A fitted model's guesses for materials that may not exist (not calculations):

## V2CoGe in No. 71
ML-r²SCAN results
modulus of rigidity: 87 GPa

## Y21Ho3In2Co10 in No. 71
ML-r²SCAN results
modulus of rigidity: 30 GPa